* stack with a mixed oxide of germanium (75%) and zirconium (25%) between amorphous SiO2 and amorphous HfO2: ML-r²SCAN (remark: a learned potential made the glass; this method failed a lab check; the HfO2 is largely crystalline) Vth change -0.076 V
* largely disordered ZnZr on top of a-Al2O3, with 2 O/nm² at the interface: ML-r²SCAN (remark: a learned potential made the glass) unrelaxed Wad 3.27 J/m2
* SrSe2 [P63/mmc]: ML-r2SCAN, without spin-orbit coupling, over all directions electron effective mass 0.43 m0
* Y4Co3Mg16 [P4/mmm]: ML-r2SCAN, quasi-harmonic to first order mean linear thermal expansion coefficient at room temperature from r2SCAN 15.8 ppm/°C
* PbHfO3/KTa0.75Sb0.25O3 heterojunction grown on BiAl0.75Lu0.25O3(001): an ML model of a dielectric-dependent hybrid + spin-orbit coupling (remark: this method failed a lab check) valence band lineup (PbHfO3 measured from KTa0.75Sb0.25O3) 1.49 eV
* (101)-oriented Si3N4 surface [Imma]: ML-r²SCAN ionisation energy 5.91 eV
* Cd(0001) on CaCO3(10-14): ML-r2SCAN+rVV10 (remark: this method failed a lab check) work of separation per unit area 0.39 J/m2
* Y2RhAu3Ga4 [P-4m2]: ML-r²SCAN predicted E_gap 0.00 eV